Estimates for ideal, clean interfaces

trigonal SrZn2P2(0001)/tetragonal BaTiO3(100) by estimated r2SCAN+rVV10 => work of separation 0.89 J/m²
orthorhombic CrB(010)/tetragonal CuInSe2(101) by estimated r2SCAN+rVV10 (remark: this method failed a lab check: work of separation) => work of separation 2.34 J/m²
R-3m PtTe(0001) on P42/nmc Nb4O5(201) by estimated r2SCAN+rVV10 => work of separation 1.13 J/m²
orthorhombic ScGe(111)/rock-salt CdO(100) by estimated r2SCAN+rVV10 (remark: this method failed a lab check: work of separation) => work of separation 1.85 J/m²
NiAl(110) on Ni2B(101) (CuAl2 structure) by estimated r2SCAN+rVV10 (remark: this method has passed no lab check, and failed one on pairs that react) => work of separation 3.98 J/m²
L12 CuAu3(100)/tetragonal AgGaS2(101) by estimated r2SCAN+rVV10 (remark: this method failed a lab check: work of separation) => work of separation 1.51 J/m²
perovskite NdRhO3(100)/monoclinic Zn2V2O7(111) by estimated r2SCAN+rVV10 => work of separation 2.05 J/m²
monoclinic NbAs2(001)/orthorhombic Hf3AlN(001) by estimated r2SCAN+rVV10 => work of separation 3.26 J/m²
cubic YH2(110)/MAX-phase Ti2AlN(0001) by estimated r2SCAN+rVV10 => work of separation 1.98 J/m²
Pnma LaAsTe(001) on I4/mmm XeF2(101) by estimated r2SCAN+rVV10 => work of separation 2.59 J/m²
rhombohedral ZnSnF6(01-12)/rhombohedral RbTmS2(10-14) by estimated r2SCAN+rVV10 => work of separation 0.62 J/m²
cubic V3Si(110)/cubic C(111) by estimated r2SCAN+rVV10 (remark: this method failed a lab check: work of separation) => work of separation 6.11 J/m²